According to ML-r2SCAN+rVV10, ML MoSi<sub>2</sub>N<sub>4</sub> contacted by Ag(100) has an unrelaxed work of adhesion of 0.4 J/m^2.

According to ML-DFT-r2SCAN, AlGe<sub>4</sub> in #83 (remark: without LO-TO splitting) has a top zone-centre optical mode of 318 cm-1.

According to ML-DFT-r2SCAN, Ni and Y on each other's sites in Y5Ni24 in I-43m (charge: 0) has a formation energy of a close antisite pair of 2.7 eV.

At the ML model of a dielectric-dependent hybrid with spin–orbit coupling level, the interface of β-Al<sub>1.25</sub>Ga<sub>0.75</sub>O<sub>3</sub> with β-Al<sub>1.25</sub>In<sub>0.5</sub>Ga<sub>0.25</sub>O<sub>3</sub> grown on β-AlGaO<sub>3</sub>(001) (remark: this method failed a lab check) shows a valence band offset E<sub>v</sub>(first layer) − E<sub>v</sub>(second layer) of -0.2 eV.

At the ML-DFT-r2SCAN level, amorphous As67Al23Y10 oxynitride with 5% N (remark: a learned potential made the glass) shows a ΔE<sub>form</sub> of -2.3 eV per atom.

At the ML model of the study of adsorption in HSE06+D4 (starting from r2SCAN's structures) level, the (103) surface of HfZr8Be12 in Immm shows an energy of adsorption of CO from the D4-corrected HSE06 hybrid functional of -3.6 eV.

At the ML-DFT-r2SCAN level, Hf<sub>2</sub>Nb<sub>2</sub>C<sub>3</sub> in #12 shows a formation energy of -0.9 eV per atom.

According to ML-DFT-r2SCAN, amorphous Fe74B23Zr3 (remark: a learned potential made the glass) has a per-atom formation energy of 0.0 eV per atom.

At the ML-DFT-r2SCAN level, potassium gadolinium molybdate in #60 shows a compression modulus of 39 GPa.

At the ML-G0W0 with spin-orbit coupling level, Tl<sub>2</sub>HgCl<sub>8</sub> in #12 shows a predicted E<sub>g</sub> of 3.4 eV.

At the ML-DFT-r2SCAN level, NaDy<sub>3</sub>S<sub>4</sub> in #221 (remark: 4f levels left out) shows a predicted E<sub>g</sub> of 0.0 eV.

At the ML-DFT-r2SCAN level, LaMg<sub>2</sub>GaAg in #187 shows a Drude plasma energy ħΩ_p of 3.9 eV.

According to ML-DFT-r2SCAN, amorphous Si91B9 oxynitride with 5% N (remark: a learned potential made the glass) has a total dielectric constant (electronic + ionic) of 3.9.

According to ML-r2SCAN+rVV10, Pd(001) on MoSi2(001) (molybdenum disilicide structure) (remark: this method failed a lab check) has an ideal work of separation (W<sub>sep</sub>) of 4.7 J/m^2.

According to ML-r2SCAN+rVV10, ScGa<sub>3</sub>S<sub>6</sub> in #146 has a formation energy of -1.0 eV per atom.

At the ML-r2SCAN+rVV10 level, ML SnO contacted by Td-WTe<sub>2</sub> shows an unrelaxed work of adhesion of 0.2 J/m^2.